# Approximate values from a learned model for known or invented materials

When the (111) monoclinic LaGd3Ta12O36 surface (Cm) is calculated with ML-r2SCAN, the valence band maximum below the vacuum level is 6.77 eV.